# Estimates from a network trained on simulations for materials that may not exist (not calculations)

Calculations on the GaAs₁₋ₓSbₓ (x = 0.625)/CdₓMg₁₋ₓSe (x = 0.125) interface, coherently strained to (001)-oriented GaAs with ML-HSE06 with spin–orbit coupling yield an estimated band gap of the second layer of 2.94 eV.

Calculations on Si0.5Ge0.5/Si0.71875Ge0.28125 on GaAs(001) with ML-HSE06 with spin–orbit coupling yield an estimated band gap of the second layer of 0.75 eV.

Calculations on InAs0.5625P0.4375/Al0.75Ga0.25As on GaAs(001) with ML-HSE06 with spin–orbit coupling yield an estimated band gap of the second layer of 1.96 eV.

With ML-HSE06 with spin–orbit coupling, we obtain for the Ge/Al₀.₈₁₂₅Ga₀.₁₈₇₅As₀.₆₂₅P₀.₃₇₅ interface, coherently strained to (001)-oriented GaAs an estimated band gap of the second layer of 1.89 eV.

With ML-HSE06 with spin–orbit coupling, we obtain for the In₀.₁₈₇₅Al₀.₃₁₂₅Ga₀.₅As/AlₓGa₁₋ₓP (x = 0.6875) interface, coherently strained to (001)-oriented GaAs an estimated band gap of the second layer of 1.84 eV.

With ML-HSE06 with spin–orbit coupling, we obtain for In0.5Ga0.5As/Zn0.375Cd0.1875Mg0.4375S0.6875Se0.3125 on Mg0.625Cd0.375Se(001) an estimated band gap of the second layer of 2.55 eV.

Calculations on the GaAs₁₋ₓSbₓ (x = 0.375)/AlAs₁₋ₓSbₓ (x = 0.6875) interface, coherently strained to (110)-oriented InP with ML-HSE06 with spin–orbit coupling yield an estimated band gap of the second layer of 1.18 eV.

Calculations on InP/Cd0.0625Mg0.9375S0.4375Se0.5625 on In0.8125Ga0.1875As(001) with ML-HSE06 with spin–orbit coupling yield an estimated band gap of the second layer of 3.33 eV.

Calculations on the In₀.₁₈₇₅Ga₀.₈₁₂₅As₀.₇₅P₀.₂₅/GaAs₁₋ₓSbₓ (x = 0.5) interface, coherently strained to (001)-oriented GaAs with ML-HSE06 with spin–orbit coupling yield an estimated band gap of the second layer of 0.85 eV.

With ML-HSE06 with spin–orbit coupling, we obtain for the Si₁₋ₓGeₓ (x = 0.96875)/Si₁₋ₓGeₓ (x = 0.125) interface, coherently strained to (001)-oriented GaAs an estimated band gap of the second layer of 0.70 eV.

With ML-HSE06 with spin–orbit coupling, we obtain for In0.1875Ga0.8125As0.1875Sb0.8125/InAs on ZnSe(001) an estimated band gap of the second layer of 0.355 eV.

With ML-HSE06 with spin–orbit coupling, we obtain for the In₀.₄₃₇₅Al₀.₅₆₂₅As₀.₅₆₂₅P₀.₄₃₇₅/InP interface, coherently strained to (110)-oriented InP an estimated band gap of the second layer of 1.38 eV.

Calculations on ZnO/In0.25Al0.75N on Al0.1875Ga0.8125N(0001) with ML-HSE06 with spin–orbit coupling yield an estimated band gap of the second layer of 3.26 eV.

With ML-HSE06 with spin–orbit coupling, we obtain for the In₀.₁₂₅Ga₀.₈₇₅As₀.₁₈₇₅P₀.₈₁₂₅/Si₁₋ₓGeₓ (x = 0.9375) interface, coherently strained to (001)-oriented GaAs an estimated band gap of the second layer of 0.76 eV.

With ML-HSE06 with spin–orbit coupling, we obtain for the GaSb/In₀.₁₈₇₅Al₀.₇₅Ga₀.₀₆₂₅As₀.₈₁₂₅Sb₀.₁₈₇₅ interface, coherently strained to (001)-oriented Zn₀.₆₈₇₅Cd₀.₃₁₂₅S an estimated band gap of the second layer of 1.29 eV.

With ML-HSE06 with spin–orbit coupling, we obtain for the In₀.₁₂₅Al₀.₂₅Ga₀.₆₂₅P₀.₁₂₅Sb₀.₈₇₅/InAs₁₋ₓSbₓ (x = 0.25) interface, coherently strained to (001)-oriented InAs an estimated band gap of the second layer of 0.105 eV.

Calculations on the ZnSe/InP interface, coherently strained to (001)-oriented In₀.₇₅Al₀.₂₅As₀.₁₈₇₅P₀.₈₁₂₅ with ML-HSE06 with spin–orbit coupling yield an estimated band gap of the second layer of 1.43 eV.

Calculations on the InₓGa₁₋ₓP (x = 0.625)/In₀.₆₂₅Ga₀.₃₇₅As₀.₈₁₂₅Sb₀.₁₈₇₅ interface, coherently strained to (001)-oriented GaAs with ML-HSE06 with spin–orbit coupling yield an estimated band gap of the second layer of 0.310 eV.

Calculations on the ZnS₀.₆₂₅Se₀.₁₂₅Te₀.₂₅/Al₀.₆₂₅Ga₀.₃₇₅As₀.₁₂₅Sb₀.₈₇₅ interface, coherently strained to (110)-oriented InP with ML-HSE06 with spin–orbit coupling yield an estimated band gap of the second layer of 0.96 eV.

With ML-HSE06 with spin–orbit coupling, we obtain for the In₀.₈₇₅Al₀.₁₂₅As₀.₈₁₂₅Sb₀.₁₈₇₅/In₀.₈₁₂₅Al₀.₁₈₇₅As₀.₈₇₅P₀.₁₂₅ interface, coherently strained to (001)-oriented InAs an estimated band gap of the second layer of 0.67 eV.

With ML-HSE06 with spin–orbit coupling, we obtain for the GaAs₁₋ₓSbₓ (x = 0.9375)/Al₀.₂₅Ga₀.₇₅As₀.₁₂₅Sb₀.₈₇₅ interface, coherently strained to (110)-oriented InP an estimated band gap of the second layer of 0.81 eV.

With ML-HSE06 with spin–orbit coupling, we obtain for the InₓAl₁₋ₓP (x = 0.875)/AlAs₁₋ₓSbₓ (x = 0.875) interface, coherently strained to (001)-oriented InP an estimated band gap of the second layer of 1.17 eV.

With ML-HSE06 with spin–orbit coupling, we obtain for CdS0.1875Se0.8125/In0.6875Al0.3125As0.6875Sb0.3125 on InAs(001) an estimated band gap of the second layer of 0.635 eV.

With ML-HSE06 with spin–orbit coupling, we obtain for GaAs0.5625Sb0.4375/Al0.3125Ga0.6875As0.9375P0.0625 on InP(001) an estimated band gap of the second layer of 1.13 eV.